compound & space group & system & theory & remark & result \\
\hline
IrSn$_2$–Si(110) interface & - & - & ML-r²SCAN with HSE06 band edges & this method failed a lab check & Schottky barrier to the conduction band 0.67 eV \\
glassy Ga–S (9 at.% Ga and 91 at.% S) & - & - & ML-r²SCAN with HSE06's shift & a learned potential made the glass; this method failed a lab check & predicted band gap energy by the Tauc method 2.20 eV \\
Ti3O3N2 & Cm & H on O's site & ML-r²SCAN with HSE06 band edges & further charges may be stable & transition level ε(+/0) measured from the VBM 2.87 eV \\
potassium tetrafluoroaluminate (KAlF$_4$) & No. 127 & - & ML-DFT-HSE06 & - & predicted bandgap 9.63 eV \\
glassy lanthanum boron oxide (La$_{0.63}$B$_{0.37}$O$_{1.5}$) & - & - & ML-r²SCAN with HSE06's shift & a learned potential made the glass; this method failed a lab check & predicted band gap energy by the Tauc method 5.66 eV \\
Tl$_2$Cd$_5$Te$_8$(116) & No. 119 & from the bulk band edges & ML-DFT-HSE06 & - & ionization potential 5.51 eV \\
β-YF3-type YF$_3$(010)–Sb(0001) interface & - & - & ML-r²SCAN+rVV10 with HSE06 band edges & - & Schottky barrier to the conduction band 3.97 eV \\
amorphous Zr43Ba38Y19 oxide & - & - & ML-r²SCAN with HSE06's shift & a learned potential made the glass; this method failed a lab check & predicted band gap energy by the Tauc method 5.13 eV \\
Pb$_3$LaMn$_4$O$_{12}$ & No. 111 & - & ML-r²SCAN+U & - & E$_{form}$ -2.00 eV atom⁻¹ \\
AlLaN$_2$(010) & No. 26 & from the bulk band edges & ML-DFT-HSE06 & - & ionization potential 2.95 eV \\
P4/nmm BaHBr(001) grown on F-43m GaSb(110) & - & - & ML-r²SCAN+rVV10 with HSE06 band edges & - & valence band offset (BaHBr relative to GaSb) -1.83 eV \\
glassy indium tantalum boron tin oxide (Ta/(In+Ta+B+Sn) = 0.25, B/(In+Ta+B+Sn) = 0.18, Sn/(In+Ta+B+Sn) = 0.15) & - & - & ML-DFT-r2SCAN & a learned potential made the glass & static relative permittivity ε$_r$ 14.8 \\